Machine-learning estimates, not calculations

At the estimated HSE06 level, a S–Ni defect pair (S_O–Niᵢ) in cuprite dicopper oxide shows a binding energy of the complex (energy released on pairing) for S_O⁰ + Niᵢ²⁺ -> (S_O–Niᵢ)²⁺ of 0.14 eV.
At the ML-predicted HSE06 level, a Br–F defect pair (Br_O–Fᵢ) in monoclinic gallia shows a binding energy of the complex (energy released on pairing) for Br_O⁺ + Fᵢ⁰ -> (Br_O–Fᵢ)⁺ of 0.27 eV.
According to estimated HSE06, I on O's site next to interstitial Li in alpha-quartz SiO2 (P3221) has a binding energy of the complex (energy released on pairing) for I_O⁰ + Liᵢ⁺ -> (I_O–Liᵢ)⁺ of 0.42 eV.
At the surrogate HSE06 level, an Al–Ti defect pair (Al_Ge–Ti_Ge) in rutile germanium oxide shows a binding energy of the complex (energy released on pairing) for neutral defects of 0.07 eV.